orthorhombic Sr3As4(110)/cubic GaAs(110) interface; ML-r²SCAN+rVV10 with HSE06 band edges; valence band step from the substrate to the film -0.04 eV
Ia-3 Gd2O3(110) on R-3c Ba3W2O9(11-23), fit 3; ML-r²SCAN+rVV10 with HSE06 band edges (remark: 4f levels left out); valence band step from the substrate to the film 0.81 eV
Fm-3m MgO(100) on P42/mnm MnF2(100); ML-r²SCAN+rVV10 with HSE06 band edges; valence band step from the substrate to the film -0.34 eV
Pnma Sr2Sn(001) on P63mc AlN(11-20); ML-r²SCAN+rVV10 with HSE06 band edges; valence band step from the substrate to the film 3.38 eV
eulytite-type Bi4Ge3O12(100)/trigonal CaZn2P2(0001) interface; ML-r²SCAN+rVV10 with HSE06 band edges; valence band step from the substrate to the film -2.65 eV
tetragonal CuInS2(110)/monoclinic Sb2AsS2(20-1) interface; ML-r²SCAN+rVV10 with HSE06 band edges; valence band step from the substrate to the film -0.69 eV
rhombohedral RbLuO2(0001)/trigonal MgI2(01-11) interface; ML-r²SCAN+rVV10 with HSE06 band edges; valence band step from the substrate to the film 3.53 eV
monoclinic PaOBr3(001)/tetragonal CuGaSe2(101) interface; ML-r²SCAN+rVV10 with HSE06 band edges; valence band step from the substrate to the film -1.90 eV
tetragonal PbTiO3(100)/cubic Cu3NbSe4(100) interface; ML-r²SCAN+rVV10 with HSE06 band edges; valence band step from the substrate to the film -0.23 eV
R-3m Sr2NI(10-11) on R-3 La4Ti3O12(10-14); ML-r²SCAN+rVV10 with HSE06 band edges; valence band step from the substrate to the film 2.18 eV
F-43m SiGe(110) on Cmc21 Ca3Ti2O7(100); ML-r²SCAN+rVV10 with HSE06 band edges; valence band step from the substrate to the film 3.75 eV
α-Mg3Sb2(10-11)/cubic Ge(111) interface; ML-r²SCAN+rVV10 with HSE06 band edges; valence band step from the substrate to the film -0.26 eV
cubic CsAu(110)/rhombohedral Bi2Se3(0001) interface; ML-r²SCAN+rVV10 with HSE06 band edges; valence band step from the substrate to the film 1.33 eV
P-3m1 Ba3MgNb2O9(11-20) on P4mm PbTiO3(100); ML-r²SCAN+rVV10 with HSE06 band edges; valence band step from the substrate to the film -1.14 eV
Ruddlesden-Popper Ca3Ti2O7(100)/zircon-type HfSiO4(101) interface; ML-r²SCAN+rVV10 with HSE06 band edges; valence band step from the substrate to the film 0.50 eV
cubic ZnS(110)/rhombohedral KPrO2(0001) interface, coincidence cell 2; ML-r²SCAN+rVV10 with HSE06 band edges (remark: 4f levels left out); valence band step from the substrate to the film -2.79 eV
monoclinic LuTaO4(010)/hexagonal MgTe(11-20) interface; ML-r²SCAN+rVV10 with HSE06 band edges; valence band step from the substrate to the film -3.23 eV
P21/c LaTaO4(100) on P-4m2 Ga2AsP(001) [zincblende (100)]; ML-r²SCAN+rVV10 with HSE06 band edges; valence band step from the substrate to the film -3.71 eV
cubic BaTe(100)/tetragonal ZnSiAs2(100) interface; ML-r²SCAN+rVV10 with HSE06 band edges; valence band step from the substrate to the film -0.41 eV
F-43m InSb(110) on F-43m InSb(111)A; ML-r²SCAN+rVV10 with HSE06 band edges; valence band step from the substrate to the film -0.02 eV
tetragonal BaCu2O2(001)/rhombohedral KYS2(0001) interface, coincidence cell 2; ML-r²SCAN+rVV10 with HSE06 band edges; valence band step from the substrate to the film 0.25 eV
rhombohedral RbNdS2(10-11)/rhombohedral Al4C3(0001) interface; ML-r²SCAN+rVV10 with HSE06 band edges (remark: 4f levels left out); valence band step from the substrate to the film -1.47 eV
cubic BeSe(110)/rhombohedral BaTiF6(10-10) interface; ML-r²SCAN+rVV10 with HSE06 band edges; valence band step from the substrate to the film 5.40 eV
cubic RuSi(110)/triclinic Fe3Al2Si3(001) interface; ML-r²SCAN+rVV10 with HSE06 band edges; valence band step from the substrate to the film 0.08 eV
Pnma GeSe(100) on P4/nmm NdSF(001); ML-r²SCAN+rVV10 with HSE06 band edges (remark: 4f levels left out); valence band step from the substrate to the film 1.83 eV
cubic MgAl2O4(100)/rhombohedral CaCN2(01-12) interface; ML-r²SCAN+rVV10 with HSE06 band edges; valence band step from the substrate to the film -2.15 eV
ferroelectric orthorhombic HfO2(110)/orthorhombic AgCuS(100) interface; ML-r²SCAN+rVV10 with HSE06 band edges; valence band step from the substrate to the film -2.97 eV
monoclinic AlWO4(20-1)/tetragonal BaS3(100) interface; ML-r²SCAN+rVV10 with HSE06 band edges; valence band step from the substrate to the film -1.04 eV
cubic ZnSe(100)/hexagonal ZnO(11-20) interface; ML-r²SCAN+rVV10 with HSE06 band edges; valence band step from the substrate to the film 1.03 eV
cubic BaSnO3(100)/hexagonal Li3P(10-11) interface; ML-r²SCAN+rVV10 with HSE06 band edges; valence band step from the substrate to the film -2.64 eV
cubic BaSe(100)/rhombohedral Al6Ge5(10-11) interface; ML-r²SCAN+rVV10 with HSE06 band edges; valence band step from the substrate to the film -1.99 eV
tetragonal Sr4P2O(101)/tetragonal InPS4(100) interface; ML-r²SCAN+rVV10 with HSE06 band edges; valence band step from the substrate to the film 1.80 eV